To the reader: each result here is what a machine-learned model estimates the named functional would give, not a calculation or measurement. Some random noise has been added.

If you need the dopant segregation energy for HfTiO4 on Si(001) with substitutional zinc at the interface (remark: an idealized interface; a learned potential made the glass), surrogate r2SCAN gives -0.21 eV.
Entry for the niobium interstitial at the Ge(111) face beneath a layer of Ru2P (remark: an idealized interface): surrogate r2SCAN interface segregation energy = -4.44 eV.
Based on surrogate r2SCAN, the interfacial dopant segregation energy for the NiSi (MnP type)/Ge(111) heterointerface hosting the tellurium-on-Ge substitution (remark: an idealized interface) is estimated at -2.7 eV.
The surrogate r2SCAN value of the best-site segregation energy (interface minus semiconductor interior) for the cobalt interstitial at the boundary between Ge(111) and a film of Er5Si3 (Mn5Si3 type) (remark: an idealized interface) is about -1.88 eV.
Going by surrogate r2SCAN, the interfacial segregation energy (energy at the preferred interface site, taking the semiconductor interior as zero) for the Ta_i defect at the Ca/Si(111) interface (remark: an idealized interface) should be about -1.4 eV.
Method: surrogate r2SCAN; property: solute segregation energy (energy with the dopant at its preferred interface site less that with it in the semiconductor); structure: the Te_Ge substitutional defect at the boundary between Ge(001) and a film of Ir (remark: an idealized interface); value: -1.60 eV.
The surrogate r2SCAN result for the solute segregation energy (energy with the dopant at its preferred interface site less that with it in the semiconductor) of a single selenium atom replacing Si where Mg0.8Al0.2O1.1 meets Si(001) (remark: an idealized interface; a learned potential made the glass) is about -1.3 eV.
Surrogate r2SCAN predicts the bulk-to-interface segregation energy for the SrGe (relaxed from COD 2311053)/Si(110) heterointerface hosting a substitutional arsenic atom (remark: an idealized interface) to be -1.46 eV.
System: substitutional selenium on the Si site at an interface site in the Zr3In/Si(001) stack (remark: an idealized interface); functional: surrogate r2SCAN; segregation energy: -3.0 eV.
Turning to an extra chromium atom between lattice sites where Nb2O5 meets Si(001) (remark: an idealized interface; a learned potential made the glass), the surrogate r2SCAN interface segregation energy (referenced to the dopant inside the semiconductor, negative if the best interface site attracts it) amounts to 0.2 eV.
Result for interstitial sulfur in the interfacial region of Y (hcp)/Si(110) (remark: an idealized interface), surrogate r2SCAN level, segregation energy: about -4.1 eV.
Estimated segregation energy (negative when the best interface site is more stable than a site inside the semiconductor) for the magnesium-on-Si substitution at the interface that Si(110) forms with ZrH (remark: an idealized interface) (surrogate r2SCAN): -2.8 eV.
We consider an interface between HfSi2 and Ge(001) containing a single cobalt interstitial (remark: an idealized interface), for which the surrogate r2SCAN interfacial segregation energy is about -2.8 eV.
The value we adopt for the surrogate r2SCAN segregation energy (minimum dopant energy over interface sites minus its energy within the semiconductor) of selenium substituting for Si in the interfacial region of Hf0.5Zr0.5O1.45N0.36/Si(001) (remark: an idealized interface; a learned potential made the glass) is about -1.9 eV.
At the surrogate r2SCAN level, the segregation energy (minimum dopant energy over interface sites minus its energy within the semiconductor) for substitutional indium on the Si site at the interface of Si(001) with an overlayer of Tb2O3 (remark: an idealized interface; a learned potential made the glass) is about -0.07 eV.
Surrogate r2SCAN puts the segregation energy (negative when the best interface site is more stable than a site inside the semiconductor) for substitutional selenium at an interface site in the VNi2 (relaxed from COD 1523674)/Ge(001) stack (remark: an idealized interface) at -2.6 eV.
